Estimated by a model fitted to DFT

Q: What does surrogate r2SCAN+rVV10 give for Fm-3m Co(111) on P21/m Pt6Si5(001)?
A: The work of separation (WoS) is 4.2 J/m2.

Q: What does surrogate r2SCAN+rVV10 give for Pm-3m CsHgF3(110) on P-3m1 Ho2O2Se(01-11)?
A: The work of separation (WoS) is 1.16 J/m2.

Task: estimate the surrogate r2SCAN+rVV10 result for α-Pt$_{2}$Si(112) deposited on cubic ScPt(110).
Answer: work of separation (WoS) 3.3 J/m2

Task: estimate the surrogate r2SCAN+rVV10 result for Fm-3m RbI(110) on Fm-3m SrF2(110).
Answer: work of separation (WoS) 0.36 J/m2

Task: estimate the surrogate r2SCAN+rVV10 result for cubic YIr$_{2}$(111) deposited on orthorhombic TcP$_{3}$(100) (remark: this method failed a lab check: work of separation).
Answer: work of separation (WoS) 3.44 J/m2

Task: estimate the surrogate r2SCAN+rVV10 result for P6/mmm YSi2(10-11) on Cmcm ZrTe5(021).
Answer: work of separation (WoS) 0.69 J/m2

Q: What does surrogate r2SCAN+rVV10 give for fcc Rh(110) deposited on orthorhombic W$_{2}$C(010)?
A: The work of separation (WoS) is 5.16 J/m2.

Q: What does surrogate r2SCAN+rVV10 give for tetragonal Mo$_{2}$B(001) deposited on rhombohedral NaLuS$_{2}$(10-14) (remark: this method failed a lab check: work of separation)?
A: The work of separation (WoS) is 1.51 J/m2.

Task: estimate the surrogate r2SCAN+rVV10 result for wurtz-stannite AgCd$_{2}$GaS$_{4}$(110) deposited on trigonal Tm$_{2}$O$_{2}$S(0001).
Answer: work of separation (WoS) 0.49 J/m2

Task: estimate the surrogate r2SCAN+rVV10 result for P6/mmm NbAu2(11-20) on P63/mmc PtSn(10-10).
Answer: work of separation (WoS) 2.39 J/m2

Task: estimate the surrogate r2SCAN+rVV10 result for P63/mcm Mn5Ge3(10-10) on Fm-3m Th(110).
Answer: work of separation (WoS) 2.56 J/m2

Q: What does surrogate r2SCAN+rVV10 give for hexagonal CrSb(10-10) deposited on trigonal CaSb$_{2}$O$_{6}$(10-12) (remark: this method failed a lab check: work of separation)?
A: The work of separation (WoS) is 1.57 J/m2.

Task: estimate the surrogate r2SCAN+rVV10 result for C15 YNi$_{2}$(100) deposited on hexagonal Nb$_{3}$Te$_{4}$(10-10).
Answer: work of separation (WoS) 1.97 J/m2

Q: What does surrogate r2SCAN+rVV10 give for orthorhombic SrHfO$_{3}$(010) deposited on tetragonal AlInAs$_{2}$(001) [zincblende (100)]?
A: The work of separation (WoS) is 1.28 J/m2.

Q: What does surrogate r2SCAN+rVV10 give for bcc Mo(110) deposited on tetragonal HfH$_{2}$(101)?
A: The work of separation (WoS) is 3.62 J/m2.

Q: What does surrogate r2SCAN+rVV10 give for orthorhombic Pd$_{7}$Se$_{4}$(010) deposited on orthorhombic Cu$_{3}$Ge(100)?
A: The work of separation (WoS) is 2.23 J/m2.

Task: estimate the surrogate r2SCAN+rVV10 result for cubic Sc$_{4}$C$_{3}$(110) deposited on rhombohedral ZnTiO$_{3}$(10-14).
Answer: work of separation (WoS) 3.04 J/m2

Task: estimate the surrogate r2SCAN+rVV10 result for Pm-3m HoMg(100) on R3m MoS2(0001) (remark: this method failed a lab check: work of separation).
Answer: work of separation (WoS) 1.83 J/m2

Q: What does surrogate r2SCAN+rVV10 give for β-WP$_{2}$(021) deposited on fcc Al(100)?
A: The work of separation (WoS) is 1.78 J/m2.

Q: What does surrogate r2SCAN+rVV10 give for Im-3m Cs(110) on C2/m CuAl(11-2)?
A: The work of separation (WoS) is 0.9 J/m2.

Q: What does surrogate r2SCAN+rVV10 give for B$_{27}$-TiB(210) deposited on AlB2-type ThNi$_{2}$(10-10)?
A: The work of separation (WoS) is 4.58 J/m2.

Q: What does surrogate r2SCAN+rVV10 give for α-Pa(101) deposited on hexagonal SrPd$_{5}$(10-10)?
A: The work of separation (WoS) is 5.53 J/m2.

Task: estimate the surrogate r2SCAN+rVV10 result for Pnma Pd3B(001) on P6/mmm SrPd5(10-10).
Answer: work of separation (WoS) 3.27 J/m2

Task: estimate the surrogate r2SCAN+rVV10 result for β-SiB$_{3}$(100) deposited on cubic CdSe(100).
Answer: work of separation (WoS) 2.15 J/m2

Task: estimate the surrogate r2SCAN+rVV10 result for Pnma ZrPtGe(001) on I4/mmm Sr4As2O(110) (remark: this method failed a lab check: work of separation).
Answer: work of separation (WoS) 1.24 J/m2

Q: What does surrogate r2SCAN+rVV10 give for fluorite-type NiSi$_{2}$(111) deposited on monoclinic BiVO$_{4}$(110) (remark: this method failed a lab check: work of separation)?
A: The work of separation (WoS) is 1.41 J/m2.

Task: estimate the surrogate r2SCAN+rVV10 result for cubic V$_{3}$Sb(111) deposited on antiperovskite Ti$_{3}$InN(111).
Answer: work of separation (WoS) 3.59 J/m2

Task: estimate the surrogate r2SCAN+rVV10 result for zircon-type CaCrO$_{4}$(100) deposited on tetragonal HgCdTe$_{2}$(100) [zincblende (110)].
Answer: work of separation (WoS) 0.49 J/m2

Q: What does surrogate r2SCAN+rVV10 give for hexagonal Mg(0001) deposited on hexagonal InN(0001)B (remark: this method failed a lab check: work of separation)?
A: The work of separation (WoS) is 2.38 J/m2.

Q: What does surrogate r2SCAN+rVV10 give for P-3m1 Pd3P2S8(0001) on I41/amd TbPO4(100)?
A: The work of separation (WoS) is 0.21 J/m2.

Task: estimate the surrogate r2SCAN+rVV10 result for tetragonal K$_{2}$HgO$_{2}$(001) deposited on orthorhombic Sc$_{2}$S$_{3}$(001).
Answer: work of separation (WoS) 0.52 J/m2

Q: What does surrogate r2SCAN+rVV10 give for AgMg(110) on top of Mo$_{2}$C(101) (remark: this method has passed no lab check, and failed one on pairs that react)?
A: The interfacial cleavage energy is 2.64 J/m2.